Machine-learning estimates, not calculations

cubic Li2S(110)/orthorhombic CoAsS(120) junction by ML-estimated r²SCAN+rVV10 => work of separation 0.63 J/m2